To the reader: each result here is what a machine-learned model estimates the named functional would give, not a calculation or measurement. Some random noise has been added.

Note on wurtzite BeO containing one Sc atom in an interstitial position and an interstitial Cl atom as nearest neighbours: defect binding energy (pair and separate parts all uncharged, positive means bound) with estimated HSE06 is 6.0 eV.
Checked the estimated r2SCAN+rVV10 work of separation for a layer of Cd(0001) on a substrate of ZrO2(111) (baddeleyite structure) with Mg at a dose of 1.2e15 cm^-2 sandwiched between them (remark: this method failed a lab check: a work of adhesion's change between two substrates) and got 1.1 J/m2.
With the estimated r2SCAN functional, the segregation energy (final minus initial energy as the dopant leaves the semiconductor interior for the best interface site) for B at a site normally held by Si at the interface of TiCu on Si(001) (remark: an idealized interface) works out to -1.3 eV.
Property: interface segregation energy (referenced to the dopant inside the semiconductor, negative if the best interface site attracts it); system: S substituting for Si at an interface site in the RhBi/Si(001) stack (remark: an idealized interface); estimated r2SCAN value: -1.41 eV.
The neutral binding energy (referenced to the two isolated neutral defects, positive if pairing is favoured) obtained with estimated HSE06 for the nearest-neighbour pair of the W adatom and Nb on the W sublattice in monolayer WS2 is 1.4 eV.
